Learned estimates of DFT results for materials that may not exist.

We ran ML-DFT-r2SCAN on TaGa [Cmcm] and found that its states at Fermi level is 0.23 per eV per atom.
When La3Hf3V2Cr2Ga12 [Pmmn, No. 59] is calculated with ML-DFT-r2SCAN, the states at Fermi level is 0.38 per eV per atom.
We ran ML-DFT-r2SCAN on Nb2V3Ni [P63/mmc] and found that its states at Fermi level is 1.0 per eV per atom.
We ran ML-r²SCAN+rVV10 on K6Cr2CoCu10Se15 [P4/mmm] and found that its states at Fermi level is 0.27 per eV per atom.